Rough figures, taken from calculations and perturbed at random

A single C atom replacing O and F at an interstitial site side by side in baddeleyite-type HfO2 was studied in approximate HSE06 (remark: C_O–F_i(+3) can rearrange into a lower defect; C_O–F_i can rearrange into a lower defect; F_i can rearrange into a lower defect), where its energy gain upon C_O(+4) + F_i(-1) → C_O–F_i(+3) equals 2.58 eV.
Mobile interstitial As in the +3 charge state in GaN in P63mc (wurtzite) was studied in approximate r2SCAN, where its migration barrier (within the (0 0 1) plane) equals 1.25 eV.
Within approximate HSE06, Zr on La's site next to a vacancy of O in hexagonal La2O3 is found to have a charge transition level (+2/+1) below the conduction band minimum of 0.84 eV.
Ga substituting for Mg and a single Mg vacancy on neighbouring sites in rock-salt MgO was studied in approximate HSE06, where its binding energy (positive if they attract) (Ga_Mg(-1) + v_Mg(-2) → Ga_Mg–v_Mg(-3)) equals -0.54 eV.
Within approximate r2SCAN, diffusing B interstitials in the +1 charge state in WSe2 (bulk 2H) is found to have a migration energy (within the (0 0 1) plane) of 0.49 eV.
Within approximate r2SCAN, the N_Si-V_Si pair [-1] in SiC (3C, unpaired electrons: 2) is found to have an energy barrier for diffusion (excluding formation) (in all three dimensions) of 6.43 eV.
Within approximate HSE06, the interstitial Pt atom with charge 0 in AlN (wurtzite) is found to have a hopping barrier for long-range diffusion (within the (0 0 1) plane) of 1.68 eV.